Estimates for ideal, clean interfaces

ML-estimated r2SCAN+rVV10 predicts that CoB(210) deposited on AlGaAs$_2$(100) [zincblende (110)] (remark: this method failed a lab check: work of separation) has a work of separation W$_{sep}$ of 1.91 J m-2.